Q: What does ML-r²SCAN with HSE06 band edges give for a Ti2N contact to 6H-SiC(000-1) (remark: this method failed a lab check)?
A: The electron barrier is 1.32 eV.

Q: What does ML-r²SCAN with HSE06 band edges give for TaSn2 on β-Ga2O3(001) (remark: this method failed a lab check)?
A: The electron barrier is 0.39 eV.

Task: estimate the ML-r²SCAN with HSE06 band edges result for a NbNi3 contact to GaN(0001) (remark: this method failed a lab check).
Answer: electron barrier 1.04 eV

Task: estimate the ML-r²SCAN with HSE06 band edges result for a NbSi2 contact to AlN(0001) (remark: this method failed a lab check).
Answer: electron barrier 2.72 eV

Q: What does ML-r²SCAN with HSE06 band edges give for a ScB2 contact to β-Ga2O3(-201) (remark: this method failed a lab check)?
A: The electron barrier is -0.26 eV.

Q: What does ML-r²SCAN with HSE06 band edges give for Pt3Si on AlN(10-10) (remark: this method failed a lab check)?
A: The electron barrier is 2.77 eV.

Task: estimate the ML-r²SCAN with HSE06 band edges result for NbO on ZnO(0001) (remark: this method failed a lab check).
Answer: electron barrier -0.54 eV

Q: What does ML-r²SCAN with HSE06 band edges give for a Zr2Ni contact to Ge(001) (remark: this method failed a lab check)?
A: The electron barrier is 0.45 eV.